Values estimated by a neural network for possibly hypothetical materials

PtSe2 in R-3m; ML-HSE06, on the structure from r2SCAN+D4; high-frequency dielectric constant (HSE06) 13
AsO7PRb2 in Cm; ML-r2SCAN and HSE06; optical permittivity ε_opt 2.3
AcBaGaS4 in Imm2; ML-r2SCAN; electronic contribution to the dielectric constant from r2SCAN 5.3
CrO6STm in P-31c; ML-HSE06; optical permittivity ε_opt 3.8